Ge0.98Bi0.02Te's ML-estimated direct gap is 0.13 eV.